Rough figures, taken from calculations and perturbed at random

According to approximate HSE06 hybrid DFT, Cl migration by the vacancy mechanism in Y3Al5O12 [Ia-3d] (garnet, on O's site, paired with a vacancy of O, charge +1) (remark: At the highest saddle the closed shell isn't the lowest electronic state) has a migration barrier in all three dimensions of 4.29 eV.
At the approximate HSE06 hybrid DFT level, a strontium divacancy in tetragonal TiSrO₃ [I4/mcm] (remark: sensitive to the host's soft mode; the perfect host can distort, which the reference lacks; the host may rearrange around v_Sr–v_Sr(0); the host may rearrange around v_Sr(0)) shows a pair binding energy (neutral defects, energy cost of separating the pair) of 0.3 eV.
At the approximate HSE06 hybrid DFT level, a pair made of a Hf monovacancy and Li at an interstitial site in baddeleyite-type HfO₂ (remark: the atom fills the vacancy; v_Hf(-4) may not be converged) shows a pair binding energy (V_Hf⁴⁻ + Liᵢ¹⁺ ⇌ (V_Hf-Liᵢ)³⁻, energy cost of separating the pair) of 4.15 eV.
According to approximate HSE06 hybrid DFT, C on P's site next to Cd on In's site in zinc-blende InP [F-43m] (remark: C_P–Cd_In(+2) can rearrange into a lower defect; the host may rearrange around C_P–Cd_In(+2); C_P–Cd_In can rearrange into a lower defect) has a pair binding energy (C_P¹⁻ + Cd_In¹⁻ + 4 h⁺ ⇌ (C_P-Cd_In)²⁺, energy cost of separating the pair) of 0.3 eV.
At the approximate HSE06 hybrid DFT level, a Zn monovacancy in monoclinic ZnGaInO₄ [P2/m] (atomically ordered alloy) (remark: the host may rearrange around v_Zn(+1); a lower state of v_Zn(+1) may be missing) shows a (2−/1+) thermodynamic transition level above the valence band edge of 0.92 eV.
According to approximate HSE06 hybrid DFT, a pair made of F replacing O and Sb replacing Ge in rutile GeO₂ has a pair binding energy (neutral defects, energy cost of separating the pair) of -0.68 eV.
According to approximate HSE06 hybrid DFT, a pair made of Ga replacing Mg and Sc replacing Mg in cubic MgO [Fm-3m] has an acceptor ionization energy (1−/0) of 6.36 eV.
At the approximate HSE06 hybrid DFT level, a pair made of Ge replacing Ga and Mg replacing Ga in monoclinic Ga₂O₃ shows a (0/1+) thermodynamic transition level above the valence band edge of -0.05 eV.
According to approximate HSE06 hybrid DFT, a pair made of a substitutional O atom and a substitutional S atom in diamond (C) has a pair binding energy (O_C⁰ + S_C¹⁺ ⇌ (O_C-S_C)¹⁺, energy cost of separating the pair) of 3.8 eV.
At the approximate r2SCAN meta-GGA level, Cu migration by the interstitial mechanism in Al2O3 [R-3c] (corundum, charge +2, unpaired electrons: 1) shows a migration barrier in all three dimensions of 2.27 eV.
At the approximate r2SCAN meta-GGA level, Mn interstitial migration in cubic Y₂O₃ [Ia-3] (bixbyite, +3 charge state, unpaired electrons: 4) (remark: r2SCAN's barrier changed by -0.33 eV from the smaller supercell to the larger, so it may not be converged in the cell's size) shows a migration barrier in all three dimensions of 0.96 eV.
At the approximate HSE06 hybrid DFT level, a pair made of C replacing As and In replacing Ga in cubic GaAs shows a pair binding energy (Fermi level at the conduction band minimum, energy cost of separating the pair) of -0.28 eV.